According to ML-r2SCAN, glassy W81La6Te13 (remark: a learned potential made the glass) has a formation energy of 0.40 eV/atom.
At the ML-r2SCAN level, non-crystalline Co74Ta5B21 (remark: a learned potential made the glass) shows a formation energy of 0.01 eV/atom.
At the ML-r2SCAN+rVV10 level, glassy (La2O3)0.361(TiO2)0.531(SiO2)0.109 (remark: a learned potential made the glass) shows a formation energy of -3.58 eV/atom.
At the ML-r2SCAN+rVV10 level, glassy (SnO2)0.485(ZrO2)0.331(Al2O3)0.142(In2O3)0.041 (remark: a learned potential made the glass) shows a formation energy of -2.61 eV/atom.
According to ML-r2SCAN, amorphous W38Al30Si18Mo14 (remark: a learned potential made the glass) has a formation energy of 0.04 eV/atom.
At the ML-r2SCAN+rVV10 level, glassy Y0.64Zr0.31Si0.05O1.486N0.129 (remark: a learned potential made the glass) shows a formation energy of -3.58 eV/atom.
At the ML-r2SCAN+rVV10 level, amorphous Ga88Se12 oxide (remark: a learned potential made the glass) shows a formation energy of -1.95 eV/atom.
According to ML-r2SCAN, non-crystalline W66Mo23B11 (remark: a learned potential made the glass) has a formation energy of 0.30 eV/atom.
At the ML-r2SCAN level, non-crystalline W35Fe30B13P22 (remark: a learned potential made the glass) shows a formation energy of 0.00 eV/atom.
At the ML-r2SCAN level, glassy Fe36Al7Ge43B14 (remark: a learned potential made the glass) shows a formation energy of 0.21 eV/atom.
At the ML-r2SCAN+rVV10 level, glassy (Al2O3)0.176(SiO2)0.294(SrO)0.282(ZrO2)0.247 (remark: a learned potential made the glass) shows a formation energy of -3.30 eV/atom.
At the ML-r2SCAN level, non-crystalline Fe78Mo5P17 (remark: a learned potential made the glass) shows a formation energy of -0.05 eV/atom.
At the ML-r2SCAN+rVV10 level, amorphous Si26W41Te33 (remark: a learned potential made the glass) shows a formation energy of 0.11 eV/atom.
At the ML-r2SCAN+rVV10 level, glassy Si45Te35Se20 (remark: a learned potential made the glass) shows a formation energy of -0.07 eV/atom.
At the ML-r2SCAN+rVV10 level, amorphous Si77Ni23 oxynitride with 55% N (remark: a learned potential made the glass) shows a formation energy of -1.67 eV/atom.
At the ML-r2SCAN+rVV10 level, glassy (ZrO2)0.629(TeO2)0.278(TiO2)0.062(Nb2O5)0.031 (remark: a learned potential made the glass) shows a formation energy of -2.89 eV/atom.
According to ML-r2SCAN+rVV10, amorphous Bi42Al39La19 oxide (remark: a learned potential made the glass) has a formation energy of -2.53 eV/atom.
According to ML-r2SCAN+rVV10, glassy Ni42Si14B44 (mass density 3.052 g cm⁻³) (remark: a learned potential made the glass) has a formation energy of 0.12 eV/atom.
At the ML-r2SCAN+rVV10 level, glassy Ge27Te49Se24 (remark: a learned potential made the glass) shows a formation energy of -0.02 eV/atom.
According to ML-r2SCAN, amorphous W67Mo24B9 (remark: a learned potential made the glass) has a formation energy of 0.33 eV/atom.
At the ML-r2SCAN+rVV10 level, glassy Si0.51Hf0.49O1.405N0.396 (remark: a learned potential made the glass) shows a formation energy of -2.83 eV/atom.
According to ML-r2SCAN+rVV10, glassy (B2O3)0.709(La2O3)0.109(ZrO2)0.182 (remark: a learned potential made the glass) has a formation energy of -2.85 eV/atom.
According to ML-r2SCAN+rVV10, glassy In14Te71Se5S10 (remark: a learned potential made the glass) has a formation energy of -0.08 eV/atom.
According to ML-r2SCAN+rVV10, glassy (La2O3)0.82(Bi2O3)0.18 (remark: a learned potential made the glass) has a formation energy of -3.22 eV/atom.
At the ML-r2SCAN level, non-crystalline Co54Al18B28 (remark: a learned potential made the glass) shows a formation energy of -0.13 eV/atom.
At the ML-r2SCAN+rVV10 level, glassy Si17As7Te49Se27 (remark: a learned potential made the glass) shows a formation energy of -0.08 eV/atom.
At the ML-r2SCAN level, non-crystalline Fe51Zr17B32 (remark: a learned potential made the glass) shows a formation energy of -0.13 eV/atom.
According to ML-r2SCAN+rVV10, non-crystalline Lu83C17 (mass density 2.241 g cm⁻³) (remark: a learned potential made the glass) has a formation energy of -0.08 eV/atom.
According to ML-r2SCAN+rVV10, glassy (ZrO2)0.86(HfO2)0.14 (remark: a learned potential made the glass) has a formation energy of -3.68 eV/atom.
According to ML-r2SCAN+rVV10, glassy (TiO2)0.514(TeO2)0.369(Nb2O5)0.061(Bi2O3)0.056 (remark: a learned potential made the glass) has a formation energy of -2.36 eV/atom.
According to ML-r2SCAN+rVV10, amorphous B41Si35Al24 oxynitride with 50% N (remark: a learned potential made the glass) has a formation energy of -1.88 eV/atom.
At the ML-r2SCAN+rVV10 level, glassy (Ga2O3)0.432(In2O3)0.263(ZnO)0.305 (remark: a learned potential made the glass) shows a formation energy of -1.86 eV/atom.